Values estimated by a neural network for known or invented materials (not simulated directly)

junction between In0.0625Ga0.9375As0.75P0.25 and AlAs0.5625Sb0.4375, strained to GaAs (001) | ML-HSE06 + spin-orbit coupling (remark: this method failed a lab check) | VBO (first layer − the second layer) -0.3 eV
rutile RuO2(110) deposited on chalcopyrite AgInTe2(101) | ML-r2SCAN+rVV10 with HSE06 band edges (remark: this method failed a lab check) | E_c − E_F at the interface 0.4 eV